Estimated by a model fitted to DFT

At the surrogate HSE06 hybrid DFT level, the Ga_Cd–I_Te complex in cadmium telluride shows a pairing energy for neutral pair from neutral constituents (positive means attraction) of -0.13 eV.
According to ML-HSE06 hybrid DFT, the Cu_Ga–Mn_i complex in gallium nitride has a pairing energy for (Cu_Ga–Mn_i)^{2+} formed from Cu_Ga^{0} + Mn_i^{2+} (positive means attraction) of 2.45 eV.
At the surrogate HSE06 hybrid DFT level, the Li_Hf–Mg_Hf complex in m-hafnium oxide shows a pairing energy for (Li_Hf–Mg_Hf)^{5-} formed from Li_Hf^{3-} + Mg_Hf^{2-} (positive means attraction) of -1.08 eV.
At the estimated HSE06 hybrid DFT level, the V_O–N_i complex in monoclinic zirconia [P21/c, No. 14] shows a pairing energy for (V_O–N_i)^{3+} formed from V_O^{2+} + N_i^{+} (positive means attraction) of 0.57 eV.
According to surrogate HSE06 hybrid DFT, the V_Ga–Cl_i complex in gallium arsenide has a pairing energy for Fermi energy at the conduction band edge (positive means attraction) of 0.82 eV.
At the ML-HSE06 hybrid DFT level, the B_Zr–O_i complex in HZO [Pc, No. 7] (chemically ordered alloy) shows a pairing energy for neutral pair from neutral constituents (positive means attraction) of 1.28 eV.
According to ML-HSE06 hybrid DFT, Ca on Ga's site next to Si on Ga's site in zinc-blende GaSb [F-43m] has a pairing energy for (Ca_Ga–Si_Ga)^{0} formed from Ca_Ga^{-} + Si_Ga^{+} (positive means attraction) of 0.32 eV.
At the ML-HSE06 hybrid DFT level, the Ge_Al–Fe_i complex in corundum (alumina) shows a pairing energy for (Ge_Al–Fe_i)^{0} formed from Ge_Al^{0} + Fe_i^{0} (positive means attraction) of 1.17 eV.
At the ML-HSE06 hybrid DFT level, the F_O–Cl_i complex in magnesium oxide shows a pairing energy for (F_O–Cl_i)^{0} formed from F_O^{+} + Cl_i^{-} (positive means attraction) of 1.45 eV.
According to ML-predicted HSE06 hybrid DFT, the Sn_Si–Sn_Si complex in low quartz (silica) has a pairing energy for (Sn_Si–Sn_Si)^{+} formed from Sn_Si^{0} + Sn_Si^{0} + h⁺ (positive means attraction) of -0.09 eV.
According to ML-estimated HSE06 hybrid DFT, the O_C–Li_i complex in cubic diamond (carbon) has a pairing energy for Fermi energy at the valence band edge (positive means attraction) of -0.1 eV.
According to ML-predicted HSE06 hybrid DFT, the Sn_Ga–Na_i complex in CuAu-type As2GaIn (chemically ordered alloy) has a pairing energy for Fermi energy at mid-gap (positive means attraction) of -0.29 eV.
At the ML-predicted HSE06 hybrid DFT level, P on Ti's site next to interstitial Cu in tetragonal SrTiO3 [I4/mcm] shows a pairing energy for neutral pair from neutral constituents (positive means attraction) of 0.62 eV.
At the surrogate HSE06 hybrid DFT level, the C_Si–S_O complex in hafnium silicate [I41/amd, No. 141] shows a pairing energy for Fermi energy at the conduction band edge (positive means attraction) of 1.06 eV.
According to ML-HSE06 hybrid DFT, Ag on Si's site next to As on Si's site in diamond cubic Si [Fd-3m] has a pairing energy for (Ag_Si–As_Si)^{0} formed from Ag_Si^{-} + As_Si^{+} (positive means attraction) of 1.06 eV.
According to surrogate HSE06 hybrid DFT, C on Ge's site next to K on Ge's site in diamond-cubic Ge [Fd-3m] has a pairing energy for (C_Ge–K_Ge)^{0} formed from C_Ge^{0} + K_Ge^{0} (positive means attraction) of 1.27 eV.
According to ML-estimated HSE06 hybrid DFT, Nb on Ga's site next to Zr on Zn's site in InGaZnO4 [P2/m] (an ordered alloy) has a pairing energy for (Nb_Ga–Zr_Zn)^{4+} formed from Nb_Ga^{2+} + Zr_Zn^{2+} (positive means attraction) of -0.96 eV.
According to estimated HSE06 hybrid DFT, As on Ga's site next to W on Ga's site in beta-Ga2O3 [C2/m] has a pairing energy for (As_Ga–W_Ga)^{3+} formed from As_Ga^{2+} + W_Ga^{+} (positive means attraction) of -0.63 eV.
According to estimated HSE06 hybrid DFT, the N_C–Pd_C complex in 4H-silicon carbide has a pairing energy for Fermi energy at the valence band edge (positive means attraction) of -0.67 eV.
At the surrogate HSE06 hybrid DFT level, the Ga_O–Re_In complex in bixbyite indium oxide shows a pairing energy for (Ga_O–Re_In)^{0} formed from Ga_O^{-} + Re_In^{+} (positive means attraction) of 2 eV.
At the estimated HSE06 hybrid DFT level, the Hf_Be–V_O complex in wurtzite beryllium oxide [P63mc, No. 186] shows a pairing energy for neutral pair from neutral constituents (positive means attraction) of 4 eV.
At the ML-HSE06 hybrid DFT level, the Sn_Ca–V_F complex in cubic calcium fluoride shows a pairing energy for (Sn_Ca–V_F)^{2-} formed from Sn_Ca^{2-} + V_F^{0} (positive means attraction) of 1.86 eV.
At the surrogate HSE06 hybrid DFT level, S on N's site next to interstitial Cl in wurtzite AlN [P63mc] shows a pairing energy for (S_N–Cl_i)^{2+} formed from S_N^{+} + Cl_i^{+} (positive means attraction) of -0.51 eV.
At the ML-estimated HSE06 hybrid DFT level, the Fe_Ti–Cl_i complex in rutile titanium dioxide [P42/mnm, No. 136] shows a pairing energy for neutral pair from neutral constituents (positive means attraction) of 1.48 eV.
According to surrogate HSE06 hybrid DFT, the O_S–Y_Mo complex in 2H-molybdenum disulfide has a pairing energy for (O_S–Y_Mo)^{-} formed from O_S^{0} + Y_Mo^{-} (positive means attraction) of 0.82 eV.
At the ML-predicted HSE06 hybrid DFT level, the P_O–Sb_Sc complex in cubic scandium oxide [Ia-3, No. 206] shows a pairing energy for (P_O–Sb_Sc)^{-} formed from P_O^{-} + Sb_Sc^{0} (positive means attraction) of 1.04 eV.
According to surrogate HSE06 hybrid DFT, the Y_B–Zr_B complex in boron nitride [F-43m, No. 216] has a pairing energy for (Y_B–Zr_B)^{-} formed from Y_B^{0} + Zr_B^{-} (positive means attraction) of 0.94 eV.
At the surrogate HSE06 hybrid DFT level, the P_Zn–S_O complex in zinc oxide shows a pairing energy for (P_Zn–S_O)^{3+} formed from P_Zn^{3+} + S_O^{0} (positive means attraction) of -0.08 eV.
According to estimated HSE06 hybrid DFT, the As_La–C_La complex in hexagonal lanthanum oxide [P-3m1, No. 164] has a pairing energy for (As_La–C_La)^{3-} formed from As_La^{2-} + C_La^{-} (positive means attraction) of 1.47 eV.